# Learned estimates of DFT results for known or invented materials (not simulated directly)

ML-r2SCAN with HSE06 band edges predicts that the VPt<sub>3</sub>/diamond (110) contact (remark: this method failed a lab check) has an E<sub>c</sub> − E<sub>F</sub> at the interface of 4.22 eV. ML-r2SCAN with HSE06 band edges gives the Zr<sub>2</sub>Rh/3C-SiC (001) contact (remark: this method failed a lab check) an E<sub>c</sub> − E<sub>F</sub> at the interface of 0.42 eV.